crystal & symmetry & system & functional & remark & (0/−1) defect level above the top of the valence band [eV] \\
\hline
YO2 & C2/c, #15 & interstitial hydrogen atom & ML-HSE06 & further charges may be stable & 1.9 \\
Ca2ZnN2 & I4/mmm, #139 & chromium dopant on a zinc site & ML-r²SCAN with HSE06 band edges & further charges may be stable & 1.3 \\
Hf3TcO8 & P-1 & Dy on Tc's site & ML-r²SCAN with HSE06 band edges & further charges may be stable; 4f levels left out & 0.6 \\
TaTlSi3Ni3O13 & P2/c, #13 & tantalum-on-thallium antisite defect & ML-HSE06 & further charges may be stable & 3.7 \\